Within ML-r²SCAN+rVV10, 2L-TaGe2S2 (remark: this method failed a lab check) is found to have an ideal work of separation of 0.366 J/m^2.

amorphous Te42Al30Hf28 oxynitride with 19% N was studied in ML-r²SCAN (remark: a learned potential made the glass), where its dielectric constant κ (static) equals 16.0.